| Crystal | Space group | Method | Predicted band gap [eV] |
|---|---|---|---|
| In12BrCl2F9 | P1 | ML-DFT-r2SCAN | 1.28 |